Surrogate-model predictions for known or invented materials (not first-principles results).

According to ML-r²SCAN, Al4BiSbPd16 (P21/m) has a G of 50 GPa.
According to ML-r²SCAN, Ta2CdBi2O10 (P1) has a mean linear CTE at 300 K of 5.5 ppm/°C.
According to an ML model of a dielectric-dependent hybrid+SOC, the junction between LaAl<sub>0.5</sub>Lu<sub>0.5</sub>O<sub>3</sub> and LaAl<sub>0.5</sub>In<sub>0.5</sub>O<sub>3</sub>, pseudomorphic on YInO<sub>3</sub>(001) (remark: this method failed a lab check) has a barrier height for electrons going from LaAl<sub>0.5</sub>Lu<sub>0.5</sub>O<sub>3</sub> to LaAl<sub>0.5</sub>In<sub>0.5</sub>O<sub>3</sub> of -0.48 eV.
According to ML-r²SCAN, amorphous Si<sub>33</sub>La<sub>2.5</sub>O<sub>54.2</sub>N<sub>10.3</sub> (remark: a learned potential made the glass) has a per-atom formation energy of -2.61 eV/atom.
According to ML-r²SCAN, Mg3Cu5SiNi6Ag (P3m1) has a heat of formation of -0.12 eV/atom.
At the ML-r2SCAN+rVV10 level, the cubic RuAl(100)/CaCu5-type ThIr<sub>5</sub>(10-10) interface (remark: this method failed a lab check) shows a work of separation W<sub>sep</sub> of 5.58 J/m2.
At the ML-r²SCAN level, Bi<sub>2</sub>PtO<sub>4</sub> (Cmc2<sub>1</sub>, No. 36) shows a conduction-band effective mass of 0.60 m_0.
At the ML-r2SCAN+rVV10 with HSE06 band edges level, the Y(0001)/ML PdS<sub>2</sub> contact (remark: this method failed a lab check) shows an n-type barrier height of 1.17 eV.